A fitted model's guesses for known or invented materials (not calculations).

monolayer SnS2 on ZrC(100); ML-r²SCAN+rVV10 with HSE06 band edges (remark: this method failed a lab check); electron barrier: 0.14 eV
monolayer MoSi2N4 on NbN(100); ML-r²SCAN+rVV10 with HSE06 band edges (remark: this method failed a lab check); electron barrier: -0.15 eV
1L-PtTe2/TiS2 interface; ML-r²SCAN+rVV10 with HSE06 band edges (remark: this method failed a lab check); electron barrier: 1.03 eV
1L-antimonene/HfSiS interface; ML-r²SCAN+rVV10 with HSE06 band edges (remark: this method failed a lab check); electron barrier: 1.22 eV
1L-BiOCl/IrO2 (110) interface; ML-r²SCAN+rVV10 with HSE06 band edges (remark: this method failed a lab check); electron barrier: 0.33 eV
monolayer SnS on Ru(11-20); ML-r²SCAN+rVV10 with HSE06 band edges (remark: this method failed a lab check); electron barrier: 0.65 eV
1L-WSe2/Ag (110) interface; ML-r²SCAN+rVV10 with HSE06 band edges (remark: this method failed a lab check); electron barrier: 0.49 eV
1L-PbI2/VS2 interface; ML-r²SCAN+rVV10 with HSE06 band edges (remark: this method failed a lab check); electron barrier: 1.37 eV
1L-InSe/IrTe2 interface; ML-r²SCAN+rVV10 with HSE06 band edges (remark: this method failed a lab check); electron barrier: 0.84 eV
1L-SnS/VS2 interface; ML-r²SCAN+rVV10 with HSE06 band edges (remark: this method failed a lab check); electron barrier: 1.83 eV
1L-GaS/CoSi2 (110) interface; ML-r²SCAN+rVV10 with HSE06 band edges (remark: this method failed a lab check); electron barrier: 0.76 eV
1L-antimonene/Sc (10-10) interface; ML-r²SCAN+rVV10 with HSE06 band edges (remark: this method failed a lab check); electron barrier: 1.27 eV
1L-PbI2/Pd (111) interface; ML-r²SCAN+rVV10 with HSE06 band edges (remark: this method failed a lab check); electron barrier: 0.66 eV
monolayer α-In2Se3 (tetrahedral In down) on Sn(101); ML-r²SCAN+rVV10 with HSE06 band edges (remark: this method failed a lab check); electron barrier: 0.32 eV
monolayer WSi2N4 on 1T-TaS2; ML-r²SCAN+rVV10 with HSE06 band edges (remark: this method failed a lab check); electron barrier: 2.18 eV
monolayer α-In2Se3 (octahedral In down) on IrTe2; ML-r²SCAN+rVV10 with HSE06 band edges (remark: this method failed a lab check); electron barrier: -0.16 eV